Within ML-r²SCAN, ZnPo in P63/mmc is found to have a shear modulus G of 15.9 GPa.
The (10$\bar{2}$) face of K$_3$BSe$_2$S in P2$_1$/m was studied in ML-r²SCAN+rVV10, where its surface energy σ equals 0.28 J/m2.
the Ba-Au-Mg compound BaAuMg$_4$ in C2/m was studied in ML-r²SCAN, where its E$_{form}$ equals -0.29 eV/atom.
Within ML-r²SCAN, Ca$_2$MgSiF$_2$ in P6$_3$/mmc (remark: without LO-TO splitting) is found to have a highest-frequency Γ mode without LO–TO splitting of 417 cm^-1.
Within ML-r²SCAN with HSE06 band edges, interstitial O in LuB3P2O11 in I41/a (in the growth that favours it most) (remark: further charges may be stable) is found to have a formation energy with the Fermi level at midgap of 2.91 eV.
glassy Ge$_{0.79}$Te$_{0.15}$La$_{0.06}$O$_{1.97}$ was studied in ML-r²SCAN+rVV10 (remark: a learned potential made the glass), where its density equals 4.33 g cm⁻³.
amorphous Y40Al30As30 oxide was studied in an ML model of a learned potential, where its density equals 4.23 g cm⁻³.
Within ML-r²SCAN, LaMg4Ga2 in P42/mnm is found to have a shear modulus G of 30.5 GPa.
RuB2 on β-Ga2O3(-201) was studied in ML-r²SCAN with HSE06 band edges (remark: this method failed a lab check), where its n-type Schottky barrier equals -0.09 eV.
monolayer phosphorene on Ir(100) was studied in ML-r²SCAN+rVV10 with HSE06 band edges (remark: this method failed a lab check), where its n-type Schottky barrier equals 0.28 eV.
B on Cu's site in LiCuTe in R-3m (in the growth that favours it most) was studied in ML-r²SCAN with HSE06 band edges (remark: further charges may be stable), where its formation energy with the Fermi level at midgap equals 3.50 eV.
Within an ML model of the study of a defect (r²SCAN+rVV10, against HSE06's band edges), the $\mathrm{Ge_{S}}$ defect in As$_4$S$_4$ in P2$_1$/c (remark: further charges may be stable) is found to have an E$_{form}$ (mid-gap Fermi level, growth conditions favoring the defect) of 1.64 eV.
The (131) face of Mo$_3$B$_2$C in Cmmm was studied in ML-r²SCAN, where its electron work function equals 4.52 eV.
Within ML-r²SCAN, Ti$_2$Si$_2$AsSe in P4/nmm is found to have a ħω_p of 3.40 eV.
tetragonal InGaP$_2$(001) [zincblende (100)]/tetragonal ZnSnP$_2$(110), coincidence cell 2 was studied in ML-r²SCAN+rVV10 (remark: this method failed a lab check), where its work of separation per unit area equals 1.32 J/m2.
The $\mathrm{Te_{F}}$ defect in rhodium fluoride RhF$_3$ in R$\bar{3}$c was studied in ML-r²SCAN with HSE06 band edges (remark: further charges may be stable), where its trap level E$_t$ − E$_v$ (1+/0) equals 1.19 eV.
Li$_2$(OH)Cl in Pnma was studied in ML-GW (G0W0 from HSE06), where its estimated band gap E$_g$ equals 9.44 eV.
MnPtSe$_2$S$_2$ in P$\bar{3}$m1 was studied in ML-r²SCAN, where its ħω_p equals 1.06 eV.
Within ML-r²SCAN+rVV10 with HSE06 band edges, P63/mmc Ho(10-10) on P63mc ZnO(11-20) (remark: this method failed a lab check; 4f levels left out) is found to have an n-type Schottky barrier of -0.03 eV.
Within ML-r²SCAN+rVV10 with HSE06 band edges, a hexagonal MnAs(10$\bar{1}$0) contact on cubic GeTe(110) (remark: this method failed a lab check) is found to have an n-type Schottky barrier of 0.36 eV.
Within ML-r²SCAN+rVV10 with HSE06 band edges, a 3C-Ag(111) contact on hexagonal AlN(11$\bar{2}$0), coincidence cell 4 (remark: this method failed a lab check) is found to have an n-type Schottky barrier of 2.84 eV.
Within ML-r²SCAN+rVV10, B$_{12}$H$_{12}$N$_2$S$_2$ in P2$_1$/c is found to have an E$_{form}$ of -0.20 eV/atom.
Within ML-r²SCAN+rVV10, glassy Ge$_{0.57}$Sb$_{0.2}$Se$_{0.23}$ (remark: a learned potential made the glass) is found to have a formation energy E$_f$ of 0.05 eV/atom.
Within ML-r²SCAN with HSE06's shift, glassy Ge$_{0.28}$Sb$_{0.38}$Te$_{0.34}$ (remark: a learned potential made the glass; this method failed a lab check) is found to have an estimated Tauc gap energy E$_T$ of 0.29 eV.